According to ML-r2SCAN+rVV10 with HSE06 band edges, I4/mmm Sr2ZnN2(001) on a Fm-3m ScN(100) substrate has a valence offset (film less substrate) of -0.24 eV.
At the ML-r2SCAN with HSE06 band edges level, interstitial O in Ag2CuAlO4 [P1] (in the growth that favours it most) (remark: further charges may be stable) shows a formation energy with Fermi level in mid gap of 1.78 eV.
At the ML-r2SCAN+rVV10 level, glassy B0.57Y0.43O1.5 (remark: a learned potential made the glass) shows a density of 3.82 g/cm³.
According to ML-r²SCAN, Tb2Zr3Co3Cu4P2Pd4 [P1] has a phonon-limited resistivity at 300 K of 63 μΩ cm.
At the ML-r²SCAN level, ScSiMn5ZrB [Imm2, no. 44] shows a formation energy of -0.34 eV/atom.
At the ML-r2SCAN+rVV10 with HSE06 band edges level, P63/mmc K3Sb(10-10) on an I4/mmm K2MgH4(001) substrate shows a valence offset (film less substrate) of 1.92 eV.
At the ML-r2SCAN+U level, Y2AlS5 [P212121] shows a mean electron effective mass of 1.69 m_e.
According to ML-r²SCAN, the (20-1) surface of Ti4MoN6 [C2/m] has a surface energy of 1.27 J/m2.
At the ML-r2SCAN+rVV10 with HSE06 band edges level, Cmce Bi2TeO6(110) on P-4m2 HgCdTe2(112) [zincblende (110)], fit 3 shows a valence offset (film less substrate) of -2.30 eV.
At the ML-r²SCAN level, Rh2CoLaB [Cmcm, no. 63] shows a plasma frequency of 2.64 eV.
According to ML-r2SCAN+rVV10, AgCu3In6SiTe13 [P1] (temperature: 300) has a mean lattice thermal conductivity with one isotope of each element at 300 K by the Boltzmann equation in r2SCAN of 2.16 W/(m K).
At the ML-r²SCAN level, a VPt contact on InAlAs2(001) shows an interface energy of 0.85 J/m².
At the ML-r²SCAN level, a (012)-oriented surface of TcSB4 [Pmmn, no. 59] shows a surface energy of 1.73 J/m2.
According to ML-r2SCAN+rVV10, ZnCaBaS3 [Pnma, no. 62] (at 300 K) has an isotopically pure lattice thermal conductivity of 2.49 W/(m K).
At the ML-r2SCAN+rVV10 level, bilayer TaRuTe4 (remark: this method failed a lab check) shows a work of separation of 0.365 J/m².
At the ML-HSE06 + SOC level, the InxGa1−xP (x = 0.5)–In0.3125Al0.5Ga0.1875As heterointerface, (001) orientation, at the in-plane lattice constant of InAs (remark: this method failed a lab check) shows an electron barrier from the first layer into the second of 0.12 eV.
At the ML-r2SCAN+rVV10 with HSE06 band edges level, Fm-3m PbF2(111) on a Cmc21 Ag5SbS4(010) substrate shows a valence offset (film less substrate) of -1.76 eV.
According to ML-HSE06, PtTi2O6 [Pbcn] has an estimated band gap of 2.95 eV.
According to ML-r²SCAN, V10Si2B4N [P1, no. 1] has a formation energy of -0.79 eV/atom.
At the ML-r2SCAN+rVV10 level, AuS (gold monosulfide) [Cm, no. 8] shows a bulk modulus of 36.2 GPa.
According to ML-r²SCAN, a (010)-oriented surface of Ca4SiS2 [Cmcm, no. 63] has a surface energy of 0.64 J/m2.
According to ML-r²SCAN, amorphous La48Si30Al22 oxynitride with 30% N (remark: a learned potential made the glass) has an estimated gap with tail states of 3.03 eV.
According to ML-r2SCAN+rVV10, an Au(100) contact to ML GeSe has a unrelaxed work of separation of 1.03 J/m².
At the ML-r2SCAN+rVV10 level, the neutral oxygen vacancy in C24H26N4O6S2 [P-1, no. 2] (O-rich) shows a formation energy of 1.92 eV.
At the ML-RPBE level, a (011)-oriented surface of Pd3NiSi4 [Pm, no. 6] shows an adsorption energy of O by RPBE of -0.46 eV.
At the ML-r²SCAN level, RhGaSe3 [P63/mmc, no. 194] (remark: without LO-TO splitting) shows a highest zone-center phonon frequency of 299 cm-1.
At the ML-r²SCAN level, Y5Ge2Sb2 [Cmce, no. 64] shows an estimated band gap of 0.00 eV.
According to ML-HSE06, YKGeS4 [P21, no. 4] has an electronic permittivity of 4.34.
At the ML-r²SCAN level, Au5Rh8Ti12 [I4/mmm, no. 139] shows a phonon-limited resistivity at 300 K of 58 μΩ cm.
According to ML-r²SCAN, glassy Ga0.56Ti0.37Ta0.07O1.755 (remark: a learned potential made the glass) has a static dielectric constant of 16.7.
At the ML-r²SCAN level, Zn5TaTi6 [Cmmm, no. 65] shows a shear modulus of 49 GPa.
At the ML model of a dielectric-dependent hybrid + SOC level, the SrxCa1−xHfO3 (x = 0.5)–KTaO3 heterointerface, (001) orientation, at the in-plane lattice constant of KTaO3 (remark: this method failed a lab check) shows a hole barrier from the first layer into the second of -0.20 eV.